Estimated by a model fitted to DFT

Task: estimate the surrogate r2SCAN+rVV10 result for a Cu3Au(111)/NiGe(011) stack (remark: this method has passed no lab check, and failed one on pairs that react).
Answer: ideal work of separation 2.31 J/m^2

Q: What does surrogate r2SCAN+rVV10 give for a NbSe2(0001)/ScPt(111) stack?
A: The ideal work of separation is 2.08 J/m^2.

Q: What does surrogate r2SCAN+rVV10 give for a TiRu(100)/MoC(11-20) stack?
A: The ideal work of separation is 4.62 J/m^2.

Task: estimate the surrogate r2SCAN+rVV10 result for Fm-3m La(111) on Fd-3m LaMg2(111).
Answer: ideal work of separation 1.89 J/m^2

Q: What does surrogate r2SCAN+rVV10 give for a K2Pt(110)/RbCaF3(110) stack?
A: The ideal work of separation is 0.61 J/m^2.

Task: estimate the surrogate r2SCAN+rVV10 result for a La(111)/B-terminated MgB2(0001) stack (remark: this method has passed no lab check, and failed one on pairs that react).
Answer: ideal work of separation 4.39 J/m^2

Q: What does surrogate r2SCAN+rVV10 give for an InF3(0001)/cubic C(111) stack?
A: The ideal work of separation is 1.11 J/m^2.

Q: What does surrogate r2SCAN+rVV10 give for a RbCl(100)/ScPtSb(100) stack?
A: The ideal work of separation is 0.53 J/m^2.

Task: estimate the surrogate r2SCAN+rVV10 result for a MnO2(110)/cubic GeTe(100) stack.
Answer: ideal work of separation 1.14 J/m^2

Q: What does surrogate r2SCAN+rVV10 give for an In(110)/CdAs2O6(10-10) stack (remark: this method failed a lab check: work of separation)?
A: The ideal work of separation is 1.57 J/m^2.

Task: estimate the surrogate r2SCAN+rVV10 result for a hexagonal C(0001)/ScAl3(111) stack.
Answer: ideal work of separation 0.35 J/m^2

Q: What does surrogate r2SCAN+rVV10 give for an Al(111)/VH2(111) stack?
A: The ideal work of separation is 1.81 J/m^2.

Q: What does surrogate r2SCAN+rVV10 give for a PaIr3(111)/Ni3Si(111) stack?
A: The ideal work of separation is 4.13 J/m^2.

Task: estimate the surrogate r2SCAN+rVV10 result for an AlTi4N3(0001)/Ta2C(0001) stack.
Answer: ideal work of separation 5.86 J/m^2

Task: estimate the surrogate r2SCAN+rVV10 result for a LaNi2(111)/FeNi3(110) stack.
Answer: ideal work of separation 3.1 J/m^2

Q: What does surrogate r2SCAN+rVV10 give for P6/mmm HfB2(0001) on P63/mcm Zr5Si3(0001)?
A: The ideal work of separation is 4.72 J/m^2.

Task: estimate the surrogate r2SCAN+rVV10 result for P63/mmc Cr2AlC(0001) on Fm-3m Al(100).
Answer: ideal work of separation 4.5 J/m^2

Q: What does surrogate r2SCAN+rVV10 give for a KPrS2(0001)/CaCrO4(100) stack?
A: The ideal work of separation is 0.46 J/m^2.

Q: What does surrogate r2SCAN+rVV10 give for an Al(001)/Li2CO3(001) stack (remark: this method failed a lab check: a work of adhesion's change between two substrates)?
A: The ideal work of separation is 0.31 J/m^2.

Q: What does surrogate r2SCAN+rVV10 give for a Zn3Mo2O9(101)/hexagonal CdS(11-20) stack?
A: The ideal work of separation is 0.51 J/m^2.

Task: estimate the surrogate r2SCAN+rVV10 result for I4/mmm HfH2(101) on Pm-3m ScAl3(100).
Answer: ideal work of separation 2.51 J/m^2

Q: What does surrogate r2SCAN+rVV10 give for a RbLaO2(10-14)/SnSe(010) [Cmcm] stack?
A: The ideal work of separation is 0.52 J/m^2.

Task: estimate the surrogate r2SCAN+rVV10 result for a V(100)/IrGe(011) stack.
Answer: ideal work of separation 4.47 J/m^2

Task: estimate the surrogate r2SCAN+rVV10 result for a GdScO3(001)/BeS(110) stack.
Answer: ideal work of separation 1.45 J/m^2

Task: estimate the surrogate r2SCAN+rVV10 result for a TiH2(101)/AlN(11-20) stack (remark: this method failed a lab check: work of separation).
Answer: ideal work of separation 1.65 J/m^2

Q: What does surrogate r2SCAN+rVV10 give for a MgSe2(100)/BaO(100) stack?
A: The ideal work of separation is 0.45 J/m^2.

Task: estimate the surrogate r2SCAN+rVV10 result for I-42d MgGeP2(001) on F-43m AlP(100).
Answer: ideal work of separation 2.79 J/m^2

Task: estimate the surrogate r2SCAN+rVV10 result for a Be(0001)/NiB(010) stack.
Answer: ideal work of separation 3.07 J/m^2

Q: What does surrogate r2SCAN+rVV10 give for I41/amd LuPO4(100) on F-43m GaSb(110)?
A: The ideal work of separation is 0.62 J/m^2.

Q: What does surrogate r2SCAN+rVV10 give for a DyCl3(001)/PrOI(001) stack?
A: The ideal work of separation is 0.27 J/m^2.

Task: estimate the surrogate r2SCAN+rVV10 result for a ZrTe3(001)/Cu2ZnGeTe4(001) stack (remark: this method failed a lab check: work of separation).
Answer: ideal work of separation 0.33 J/m^2

Task: estimate the surrogate r2SCAN+rVV10 result for a LiAlSi(100)/MgSiAs2(101) stack.
Answer: ideal work of separation 1.63 J/m^2